Estimated by a model fitted to DFT

According to ML-predicted HSE06, the As_Hf-Na_i complex in HfO2 (space group Pca21) has an association energy for As_Hf(-1) + Na_i(+1) → As_Hf–Na_i(0) of 0.63 eV.
At the ML-predicted r2SCAN level, S on the C site paired with a C vacancy, q = -2 in SiC (4H) shows an energy barrier for diffusion (excluding formation) of 3.81 eV.
According to ML-estimated HSE06, B on Si's site next to Sn on Si's site in beta-Si3N4 has a binding energy for B_Si(-1) + Sn_Si(-2) → B_Si–Sn_Si(-3) of -0.59 eV.
According to ML-estimated r2SCAN, the As_Si-V_Si pair in the +1 charge state in Si (diamond-cubic) has a kinetic barrier to long-range diffusion of 1.03 eV.
At the estimated HSE06 level, a nearest-neighbor pair of a Fe_i interstitial and an extra, interstitial Be atom in α-quartz SiO2 (remark: shallow levels aren't counted) shows a position of the +3/+2 level above the VBM of 2.27 eV.
At the ML-estimated HSE06 level, a nearest-neighbor pair of a Na interstitial and an As_C substitution in diamond shows an association energy for As_C(0) + Na_i(+1) + e⁻ → As_C–Na_i(0) of 1.62 eV.
At the estimated HSE06 level, a nearest-neighbor pair of zirconium on the gallium site and chlorine substituting for arsenic in zinc-blende GaAs (space group F-43m) (remark: shallow levels aren't counted) shows a thermodynamic charge transition level (+3/+1) from the valence band of 0.51 eV.
At the estimated HSE06 level, a vacancy on the O sublattice directly beside Br occupying one O site in θ-Al2O3 (space group C2/m) (remark: shallow levels aren't counted) shows a CBM-referenced depth of ε(+1/0) of 0.84 eV.
According to ML-predicted HSE06, scandium substituting for zirconium next to a C_i interstitial in monoclinic ZrO2 has a binding energy (positive if they attract) (Sc_Zr(-1) + C_i(+4) → Sc_Zr–C_i(+3)) of 1.47 eV.
According to estimated HSE06, the Zn_Hf substitutional defect and F at an interstitial site side by side in HfSiO4 (space group I41/amd) (remark: shallow levels aren't counted) has a ε(-2/-3) measured down from the conduction band edge of 4.37 eV.
At the estimated HSE06 level, a Zn_Hf substitution next to a missing oxygen atom in Hf0.5Zr0.5O2 in hafnia's polar orthorhombic form, with Hf and Zr in alternate (001) planes shows a binding energy for all-neutral constituents of 7.13 eV.
At the ML-predicted HSE06 level, Sn occupying one Zn site paired with substitutional Br on the O site at nearest-neighbour distance in zincite (ZnO) (remark: shallow levels aren't counted) shows a ε(+3/+2) − E_V of 1.98 eV.